Machine-learning estimates, not calculations

- C (space group Fd-3m), Si on C's site next to interstitial C: estimated HSE06 complex binding energy ((Si_C–C_i) (q = -1) from Si_C (q = 0) + C_i (q = -1), positive = bound) 2.11 eV
- zinc-blende GaAs (space group #216), N–F defect pair (N_As–F_i): estimated HSE06 complex binding energy ((N_As–F_i) (q = +1) from N_As (q = 0) + F_i (q = +1), positive = bound) 0.53 eV
- InGaZnO4 (space group #10), W–W defect pair (W_Ga–W_In), long-range-ordered alloy: estimated HSE06 complex binding energy (neutral defects, positive = bound) -0.17 eV
- 4H-SiC (space group #186), B–S defect pair (B_Si–S_Si): ML-estimated HSE06 complex binding energy ((B_Si–S_Si) (q = -1) from B_Si (q = -1) + S_Si (q = 0), positive = bound) 0.33 eV
- low quartz (SiO2), Cd–vacancy defect pair (Cd_Si–Va_O): surrogate HSE06 complex binding energy (neutral defects, positive = bound) 5.87 eV
- diamond cubic Si (space group Fd-3m), Sc on Si's site next to interstitial Si: ML-predicted HSE06 complex binding energy ((Sc_Si–Si_i) (q = +1) from Sc_Si (q = -1) + Si_i (q = +2), positive = bound) 1.98 eV
- wurtzite GaN (space group P63mc), interstitial Fe next to interstitial Ga: estimated HSE06 complex binding energy (n-type limit, EF = Ec, positive = bound) 0.96 eV
- cubic BAs, Ga–W defect pair (Ga_B–W_B): surrogate HSE06 complex binding energy ((Ga_B–W_B) (q = +1) from Ga_B (q = 0) + W_B (q = +1), positive = bound) 0.1 eV
- wurtzite ZnO (space group P63mc), As on Zn's site next to Sc on Zn's site: surrogate HSE06 complex binding energy (EF = Ev + Eg/2, positive = bound) -0.5 eV
- MgO (space group Fm-3m), Ga on Mg's site next to interstitial Ni: ML-predicted HSE06 complex binding energy ((Ga_Mg–Ni_i) (q = -1) from Ga_Mg (q = -1) + Ni_i (q = 0), positive = bound) 0.74 eV
- HfZrO4 (space group #7), Ga–Li defect pair (Ga_Hf–Li_Zr), long-range-ordered alloy: surrogate HSE06 complex binding energy ((Ga_Hf–Li_Zr) (q = -4) from Ga_Hf (q = -1) + Li_Zr (q = -3), positive = bound) -0.18 eV
- sapphire (Al2O3), Be at the Al position next to vanadium in an interstitial position: estimated HSE06 complex binding energy (EF = Ev + Eg/2, positive = bound) 1.73 eV
- rutile TiO2 (space group P42/mnm), Sr on Ti's site next to interstitial C: ML-estimated HSE06 complex binding energy (Fermi level at the host's own trapped hole's level, positive = bound) -0.23 eV
- cubic Sc2O3, Be–H defect pair (Be_Sc–H_i): ML-HSE06 complex binding energy (neutral defects, positive = bound) 5.45 eV
- HfO2 (space group Pca21), Nb on Hf's site next to interstitial O: ML-HSE06 complex binding energy (Fermi level at the host's own trapped hole's level, positive = bound) -0.87 eV
- rutile GeO2 (space group P42/mnm), As on O's site next to interstitial Cr: ML-HSE06 complex binding energy ((As_O–Cr_i) (q = +5) from As_O (q = +2) + Cr_i (q = +3), positive = bound) -0.43 eV